Estimates for ideal, clean interfaces

Pm-3n Mo3Si(111) on P63/mmc Na3As(0001); surrogate r2SCAN+rVV10 (remark: this method failed a lab check: work of separation); work of interfacial separation 1.48 J m-2
tetragonal Ta2Ni(211)/fluorite CaF2(111) junction; surrogate r2SCAN+rVV10 (remark: this method failed a lab check: work of separation); work of interfacial separation 0.86 J m-2
P63/mmc Zr2InN(0001) on Fm-3m Co2MnAl(100); surrogate r2SCAN+rVV10; work of interfacial separation 4.56 J m-2
hexagonal NbSe2(0001)/rhombohedral CuFeO2(01-12) junction; surrogate r2SCAN+rVV10 (remark: this method failed a lab check: work of separation); work of interfacial separation 0.6 J m-2
hexagonal NbN(10-12)/cubic TiCoSb(100) junction; surrogate r2SCAN+rVV10 (remark: this method failed a lab check: work of separation); work of interfacial separation 3.72 J m-2
Im-3m V(110) on R-3m KTbS2(10-11); surrogate r2SCAN+rVV10 (remark: this method failed a lab check: work of separation); work of interfacial separation 1.7 J m-2
I4/mcm Ta2Ni(110) on P63/mmc Ti3Al(0001); surrogate r2SCAN+rVV10; work of interfacial separation 5 J m-2
cubic PbTiO3(100)/tetragonal CuGaS2(110) junction; surrogate r2SCAN+rVV10; work of interfacial separation 0.78 J m-2
rhombohedral Y2C(0001)/tetragonal FeNi(001) junction; surrogate r2SCAN+rVV10; work of interfacial separation 2.99 J m-2
rosiaite-type PbSb2O6(10-12)/cubic Rb3AuO(100) junction; surrogate r2SCAN+rVV10; work of interfacial separation 1.29 J m-2
rock-salt LiI(110)/cubic InP(100) junction; surrogate r2SCAN+rVV10; work of interfacial separation 0.47 J m-2
orthorhombic TiSi(001)/orthorhombic Zr3AlN(010) junction; surrogate r2SCAN+rVV10; work of interfacial separation 3.04 J m-2
TaN(10-11) [P-6m2]/orthorhombic RuB2(110) junction; surrogate r2SCAN+rVV10; work of interfacial separation 4.76 J m-2
rhombohedral Bi(01-12)/trigonal CaMg2As2(0001) junction; surrogate r2SCAN+rVV10 (remark: this method failed a lab check: work of separation); work of interfacial separation 0.51 J m-2
P4/mmm CoPt(001) on Fd-3m LaPt2(111); surrogate r2SCAN+rVV10; work of interfacial separation 3.6 J m-2
orthorhombic Nb2B3(010)/tetragonal YPO4(100) junction; surrogate r2SCAN+rVV10 (remark: this method failed a lab check: work of separation); work of interfacial separation 1.34 J m-2
fcc Co(100)/marcasite-type NiSb2(010) junction; surrogate r2SCAN+rVV10; work of interfacial separation 2.25 J m-2
fcc Cu(111)/α-BiTaO4(110) junction; surrogate r2SCAN+rVV10 (remark: this method failed a lab check: work of separation); work of interfacial separation 1.21 J m-2
cubic K2SnCl6(100)/tetragonal BaS3(100) junction; surrogate r2SCAN+rVV10; work of interfacial separation 0.42 J m-2
mullite-type Bi2Al4O9(100)/tetragonal CuGaS2(101) junction; surrogate r2SCAN+rVV10; work of interfacial separation 0.68 J m-2
cubic CsBr(110)/tetragonal AgGaS2(101) junction; surrogate r2SCAN+rVV10; work of interfacial separation 0.39 J m-2
cubic SrHg(110)/tetragonal TiH2(112) junction; surrogate r2SCAN+rVV10; work of interfacial separation 1.42 J m-2
Li(110)/Mo-terminated Mo2B(001) (CuAl2 structure); surrogate r2SCAN+rVV10 (remark: this method has passed no lab check, and failed one on pairs that react); work of separation (WoS) 2.17 J m-2
hexagonal CaAgP(10-10)/hexagonal SrCuAs(11-20) junction; surrogate r2SCAN+rVV10; work of interfacial separation 1.89 J m-2